Estimated by a model fitted to DFT

With ML-HSE06, we obtain for a single W atom replacing Hf immediately neighbouring one As atom in place of a host O atom in monoclinic HfO2 (remark: shallow levels aren't counted) a location of ε(0/-1) above the valence band edge of 3.86 eV.
With ML-HSE06, we obtain for gallium in place of one silicon atom beside a B_Si substitution in orthorhombic Si2N2O a binding energy (positive if they attract) (B_Si(+1) + Ga_Si(0) → B_Si–Ga_Si(+1)) of 0.81 eV.
Calculations on N on Al's site next to a vacancy of N in w-AlN with ML-estimated HSE06 yield a binding energy (positive if they attract) (Fermi level at mid-gap) of 2.94 eV.
Calculations on the nearest-neighbour configuration of the S-on-C substitution and substitutional Na on the Si site in 4H-SiC (space group P63mc) with surrogate HSE06 yield a pair binding energy for a Fermi level at the conduction band's bottom of 2.56 eV.
With ML-estimated HSE06, we obtain for the 1NN complex of the O monovacancy with a single P atom replacing Mg in MgO (space group Fm-3m) (remark: shallow levels aren't counted) a +3/+2 ionization level above the VBM of 2.81 eV.
Calculations on Ru migration by the interstitial mechanism in Cu2O (space group Pn-3m) (cuprite, charge +4) with ML-predicted r2SCAN yield a migration energy of 1.08 eV.
Calculations on a nearest-neighbor pair of an O_i interstitial and a Be_i interstitial in SiGe, ordered as zinc blende (the real alloy is random) with surrogate HSE06 yield an equilibrium binding energy at the conduction band's bottom of 0.57 eV.
Calculations on a single H interstitial adjacent to Ti substituting for W in tungstenite (WS2) (space group P63/mmc) with estimated HSE06 yield a charge-conserving binding energy for Ti_W(-1) + H_i(+1) → Ti_W–H_i(0) of 0.93 eV.
With ML-estimated HSE06, we obtain for N on B's site next to Si on B's site in hexagonal BN (remark: shallow levels aren't counted) a 0/-1 level below the conduction band minimum of 1.61 eV.
With ML-estimated HSE06, we obtain for an extra, interstitial H atom beside Si replacing a Zr atom in HfZrO4 (space group Pc) (an ordered alloy) a neutral binding energy of 1.08 eV.
With ML-HSE06, we obtain for Te substituting for O paired with a vacancy on the Zr site in monoclinic ZrO2 (remark: shallow levels aren't counted) a transition level above valence band (-2/-4) of 3.36 eV.
Calculations on Si substituting for La paired with Ti substituting for La in hexagonal La2O3 with ML-HSE06 (remark: shallow levels aren't counted) yield a (+1/0) level measured from the valence band maximum of 4.27 eV.
Calculations on a Sn atom occupying an Al site paired with an extra, interstitial H atom in θ-Al2O3 (space group C2/m) with surrogate HSE06 (remark: shallow levels aren't counted) yield a E(0/-2) − E_VBM of 5.95 eV.
Calculations on Cd replacing a Hf atom beside substitutional Ag on the Hf sublattice in zircon-type HfSiO4 with ML-predicted HSE06 yield a binding energy (positive if they attract) (between neutral defects) of 0.51 eV.
With estimated r2SCAN, we obtain for Br migration by the interstitial mechanism in SnO2 (space group P42/mnm) (rutile, charge -1) a migration enthalpy of 0.49 eV.
Calculations on tin at a calcium site beside boron in place of one calcium atom in fluorite CaF2 with surrogate HSE06 yield an energy lowering upon pairing, B_Ca(+1) + Sn_Ca(0) → B_Ca–Sn_Ca(+1) of 1.17 eV.
With surrogate HSE06, we obtain for the +2 state of mobile interstitial Mo in ZnSe (zinc-blende) a migration enthalpy of 1.12 eV.
Calculations on Pd at a Si site paired with a Fe_i interstitial in silicon with ML-predicted HSE06 yield a binding energy (positive if they attract) (Pd_Si(0) + Fe_i(0) → Pd_Si–Fe_i(0)) of 0.98 eV.
Calculations on Pd(i) [+1] in zircon, ZrSiO4 with surrogate r2SCAN yield a migration enthalpy of 0.31 eV.
With estimated HSE06, we obtain for a complex of Nb substituting for Ga and an extra, interstitial N atom in β-Ga2O3 an energy released by the reaction Nb_Ga(+1) + N_i(-1) → Nb_Ga–N_i(0) of 1.22 eV.
Calculations on a complex of Ti substituting for Ga and an extra, interstitial Li atom in wurtzite GaN (space group P63mc) with surrogate HSE06 (remark: shallow levels aren't counted) yield a transition level above valence band (+2/+1) of 2.32 eV.
Calculations on the nearest-neighbour configuration of Li on the Sn sublattice and one Lu atom in place of a host Sn atom in tetragonal SnO with surrogate HSE06 yield a binding energy (positive if they attract) (Li_Sn(-1) + Lu_Sn(-1) → Li_Sn–Lu_Sn(-2)) of -0.16 eV.
With surrogate r2SCAN, we obtain for vacancy-mediated Sn diffusion in NiSi2 (space group Fm-3m) (fluorite-type, on Ni's site, paired with a vacancy of Ni) a rate-limiting migration barrier of 3.54 eV.
With ML-predicted HSE06, we obtain for the nearest-neighbour pair of Si at a site normally held by C and Sn on the C sublattice in diamond a complex binding energy, Si_C(0) + Sn_C(0) + h⁺ → Si_C–Sn_C(+1) of -2 eV.